Rough figures, taken from calculations and perturbed at random

We ran approximate HSE06 on Ca in place of one Ga atom next to an In atom occupying a Ga site in beta-Ga2O3 and found that its E_B (neutral) is 0.75 eV.
When the nearest-neighbour pair of Ta occupying one Zr site and Ca at a site normally held by Zr in monoclinic ZrO2 is calculated with approximate HSE06, the complex binding energy with E_F at mid-gap is 0.25 eV.
When the C_O-Si_Hf pair in HfO2 in Pca21 is calculated with approximate HSE06 (remark: the host may rearrange around C_O–Si_Hf(+6); C_O–Si_Hf(+6) may not be converged; the host may rearrange around C_O(+6); C_O(+6) may not be converged), the binding energy of the complex formed via C_O(+6) + Si_Hf(0) → C_O–Si_Hf(+6) is 2.48 eV.
We ran approximate HSE06 on the Si_Al-Zn_Al complex in α-Al2O3 (remark: some electrons of Si_Al–Zn_Al(-4) may be the host's own; Si_Al–Zn_Al(-4) may not be converged; some electrons of Si_Al(-3) may be the host's own) and found that its binding energy (positive if they attract) (Fermi level at the conduction band's bottom) is -0.73 eV.
When substitutional P on the Si sublattice beside P on the Si site in low quartz (SiO2) is calculated with approximate HSE06, the binding energy associated with P_Si(+1) + P_Si(+1) → P_Si–P_Si(+2) is -0.94 eV.
When a nearest-neighbor pair of an O atom at an interstitial site and P on the C site in 4H-SiC is calculated with approximate HSE06, the equilibrium binding energy at the conduction band's bottom is 1.16 eV.
When N on O's site next to a vacancy of O in anatase TiO2 is calculated with approximate HSE06 (remark: N_O–v_O(+1) is lower with its parts further apart; a level of N_O–v_O may be missing), the E_B (neutral) is 2.34 eV.
When an Al atom occupying a Ga site next to Mn substituting for Ga in wurtzite GaN is calculated with approximate HSE06, the binding energy (positive if they attract) (between neutral defects) is -1.01 eV.
When a nearest-neighbor pair of Se in place of one Si atom and an Al atom occupying a Si site in diamond cubic Si in Fd-3m is calculated with approximate HSE06, the binding energy (attraction positive) for Al_Si(-1) + Se_Si(+1) → Al_Si–Se_Si(0) is 1.15 eV.
We ran approximate HSE06 on the W_Hf-V_O pair in HfZrO4 in Pc (an ordered alloy) and found that its binding energy (attraction positive) for W_Hf(-2) + v_O(0) → W_Hf–v_O(-2) is 1.76 eV.
When a nearest-neighbor pair of a vacant O site and Ga substituting for Zn in crystalline InGaZnO4, with Ga and Zn ordered in rows is calculated with approximate HSE06, the binding energy (positive if they attract) (Ga_Zn(+1) + v_O(0) → Ga_Zn–v_O(+1)) is -0.32 eV.
We ran approximate HSE06 on N on Se's site next to a vacancy of W in 2H-WSe2 (remark: N_Se–v_W(0) is lower with its parts further apart) and found that its charge-conserving binding energy for N_Se(0) + v_W(0) → N_Se–v_W(0) is -0.13 eV.
We ran approximate HSE06 on aluminum on the silicon site next to titanium in place of one hafnium atom in hafnon, HfSiO4 and found that its binding energy (positive if they attract) (Al_Si(+1) + Ti_Hf(0) → Al_Si–Ti_Hf(+1)) is 0.12 eV.
We ran approximate HSE06 on the V_Ca-V_Ca complex in fluorite CaF2 (remark: v_Ca–v_Ca(-4) may not be converged) and found that its fixed-charge binding energy (q = -4) is -2.16 eV.
When a complex of substitutional Al on the La sublattice and Si replacing a La atom in hexagonal La2O3 in P-3m1 is calculated with approximate HSE06, the defect-pair binding energy for Al_La(+1) + Si_La(+1) → Al_La–Si_La(+2) is 0.14 eV.
When a nearest-neighbor pair of a molybdenum atom occupying an indium site and a Ga_In substitution in bixbyite In2O3 in Ia-3 is calculated with approximate HSE06, the complex binding energy for total charge +2 is 0.28 eV.